Surrogate-model predictions

With ML-predicted HSE06, we obtain for Cd substituting for Hf in the first coordination shell of a single O atom replacing Hf in baddeleyite-type HfO2 a binding energy (positive if they attract) (Cd_Hf(-2) + O_Hf(-2) → Cd_Hf–O_Hf(-4)) of -0.16 eV.
With ML-predicted HSE06, we obtain for the nearest-neighbour configuration of Y occupying one Ga site and substitutional F on the N site in wurtzite GaN (P63mc) a binding energy for F_N(0) + Y_Ga(0) → F_N–Y_Ga(0) of 0.8 eV.
With ML-estimated HSE06, we obtain for substitutional S on the N sublattice paired with a Sr atom occupying a B site in cubic BN a neutral-state association energy of 5.01 eV.
Calculations on Li at a site normally held by Si immediately neighbouring the N_i defect in diamond cubic Si (Fd-3m) with surrogate HSE06 yield a fixed-charge binding energy (q = 0) of 2.2 eV.
With ML-HSE06, we obtain for Ti on Ga's site next to interstitial H in β-Ga2O3 an energy released by the reaction Ti_Ga(+1) + H_i(+1) → Ti_Ga–H_i(+2) of -0.39 eV.
With ML-predicted HSE06, we obtain for an extra Na atom between lattice sites and a single Zn atom replacing Sn side by side in rutile SnO2 a complex binding energy with E_F at mid-gap of 1.4 eV.
With surrogate HSE06, we obtain for the O_N-Se_N pair in wurtzite AlN (P63mc) a binding energy of the +2 complex of -0.43 eV.
Calculations on a nearest-neighbor pair of a cobalt interstitial and tantalum at a calcium site in fluorite CaF2 with ML-estimated HSE06 yield a binding energy of the neutral pair of 1.26 eV.
Calculations on a complex of a Mo_Zr substitution and a Nb atom occupying a Zr site in monoclinic ZrO2 with ML-predicted HSE06 yield a pair binding energy at total charge +1 of 0.06 eV.
With surrogate HSE06, we obtain for the Cl_O substitutional defect with a single Sc atom replacing Al as its nearest neighbour in α-Al2O3 a E_B (neutral) of 1.13 eV.
Calculations on Cl on Si's site next to a vacancy of Si in 3C-SiC (F-43m) with estimated HSE06 yield an energy released by the reaction Cl_Si(+1) + v_Si(0) → Cl_Si–v_Si(+1) of 2.1 eV.
With ML-estimated HSE06, we obtain for the Ta_Hf-Zr_i pair in HfZrO4 (Pc) (an ordered alloy) a binding energy (positive if they attract) (Ta_Hf(+1) + Zr_i(+4) → Ta_Hf–Zr_i(+5)) of -0.14 eV.
Calculations on an extra H atom between lattice sites in the first coordination shell of a single Zn atom replacing Si in zinc-blende SiGe (F-43m) (an ordered alloy) with ML-HSE06 yield a binding energy of the 0 complex of 0.96 eV.
With ML-predicted HSE06, we obtain for an arsenic atom occupying a germanium site next to a nitrogen interstitial in germanium a reaction energy gain for As_Ge(+1) + N_i(-1) → As_Ge–N_i(0) of 0.71 eV.
Calculations on beryllium at a lanthanum site next to a hafnium atom occupying a lanthanum site in hexagonal La2O3 with ML-predicted HSE06 yield a stabilization energy of the pair in Be_La(-1) + Hf_La(+1) → Be_La–Hf_La(0) of 0.5 eV.
With ML-estimated HSE06, we obtain for the As_Si-K_i pair in α-quartz SiO2 a binding energy for As_Si(0) + K_i(+1) → As_Si–K_i(+1) of 0.41 eV.
With ML-estimated HSE06, we obtain for tin substituting for zinc paired with strontium substituting for zinc in wurtzite ZnO (P63mc) a binding energy (positive if they attract) (Sn_Zn(+2) + Sr_Zn(0) → Sn_Zn–Sr_Zn(+2)) of 0.05 eV.
Calculations on a Se_S substitution beside Fe at a W site in tungstenite (WS2) (P63/mmc) with ML-estimated HSE06 yield a binding energy in the neutral charge state of 0.01 eV.
Calculations on Hf on Y's site next to Sc on Y's site in bixbyite Y2O3 with estimated HSE06 yield a binding energy for Hf_Y(+1) + Sc_Y(+1) → Hf_Y–Sc_Y(+2) of -0.1 eV.
Calculations on Al substituting for Si paired with substitutional Sn on the Zr sublattice in zircon (ZrSiO4) with ML-estimated HSE06 yield a fixed-charge binding energy for Al_Si(+1) + Sn_Zr(0) → Al_Si–Sn_Zr(+1) of 0.25 eV.
With ML-HSE06, we obtain for W on Zn's site next to interstitial H in zinc-blende ZnS a binding energy for W_Zn(+2) + H_i(+1) → W_Zn–H_i(+3) of -0.83 eV.
Calculations on a complex of interstitial Na and As at a site normally held by C at nearest-neighbour separation in diamond with ML-predicted HSE06 yield an energy released by the reaction As_C(0) + Na_i(+1) → As_C–Na_i(+1) of 0.37 eV.
With surrogate HSE06, we obtain for the Li_Zn-Re_Zn pair in InGaZnO4 (P2/m) (an ordered alloy) a binding energy (positive if they attract) (between neutral defects) of 2.88 eV.
With ML-predicted HSE06, we obtain for a nearest-neighbor pair of a Li_In substitution and carbon at an indium site in bixbyite In2O3 a binding energy (attraction positive) for C_In(+1) + Li_In(+1) → C_In–Li_In(+2) of 1.3 eV.
Calculations on the Ca_Si-Na_Si pair in β-Si3N4 with ML-predicted HSE06 yield a binding energy (positive if they attract) (Ca_Si(0) + Na_Si(-1) → Ca_Si–Na_Si(-1)) of 2.12 eV.
With ML-HSE06, we obtain for As occupying one Si site adjacent to substitutional Ni on the Hf site in hafnon, HfSiO4 a binding energy (attraction positive) for As_Si(-3) + Ni_Hf(-3) → As_Si–Ni_Hf(-6) of -1.44 eV.
With ML-estimated HSE06, we obtain for Br on the O site next to Nb substituting for Al in rhombohedral LaAlO3 a binding energy (attraction positive) for Br_O(+1) + Nb_Al(0) → Br_O–Nb_Al(+1) of 0.36 eV.
With ML-estimated HSE06, we obtain for substitutional Be on the Cd site immediately neighbouring the Cu_i defect in zinc-blende CdTe (F-43m) a binding energy (positive if they attract) (Fermi level at the conduction band's bottom) of 0.1 eV.
With surrogate HSE06, we obtain for P on O's site next to interstitial O in rutile (TiO2) a binding energy (positive if they attract) (P_O(+5) + O_i(0) → P_O–O_i(+5)) of 1.1 eV.
With estimated HSE06, we obtain for the Ca_Si-Sc_Si complex in sinoite (Si2N2O) an energy released by the reaction Ca_Si(-2) + Sc_Si(-1) → Ca_Si–Sc_Si(-3) of -1.26 eV.
With ML-HSE06, we obtain for a complex of P at a site normally held by Sc and a single Be interstitial at nearest-neighbour separation in bixbyite Sc2O3 a stabilization energy of the pair in P_Sc(-2) + Be_i(0) → P_Sc–Be_i(-2) of 3.03 eV.
With estimated HSE06, we obtain for the Te_P substitutional defect immediately neighbouring Na occupying one Ga site in zinc-blende GaP (F-43m) a binding energy of the complex formed via Na_Ga(-1) + Te_P(+1) → Na_Ga–Te_P(0) of 0.75 eV.